Estimated by a model fitted to DFT

I4/mcm Ir3Si (110) on top of Cmc21 K2Se3 (010)
functional: ML-predicted r2SCAN+rVV10
remark: this method failed a lab check: work of separation
work of separation: 2.6 J/m^2

P4132 Ta3Al2C (100) on top of R-3c GaF3 (10-14)
functional: ML-predicted r2SCAN+rVV10
remark: this method failed a lab check: work of separation
work of separation: 2.1 J/m^2

Im-3m Li (100) on top of I-42d SiO2 (001)
functional: ML-predicted r2SCAN+rVV10
remark: this method failed a lab check: work of separation
work of separation: 3.2 J/m^2

P63/mmc Zr (10-11) on top of I-4 Ti3Ge (101)
functional: ML-predicted r2SCAN+rVV10
work of separation: 3.6 J/m^2

P-3m1 CaZn2As2 (0001) on top of Fm-3m HfO2 (110)
functional: ML-predicted r2SCAN+rVV10
work of separation: 1.2 J/m^2

P42/mnm V8N(110) on Fm-3m SrS(100)
functional: ML-predicted r2SCAN+rVV10
remark: this method failed a lab check: work of separation
work of separation: 1.3 J/m^2

P-6m2 MoP (10-11) on top of Cmcm NiB (110)
functional: ML-predicted r2SCAN+rVV10
work of separation: 3.6 J/m^2

P4/mmm TiAlN2(001) [rock salt (100)] on Pm-3m TbMg(100)
functional: ML-predicted r2SCAN+rVV10
work of separation: 2.3 J/m^2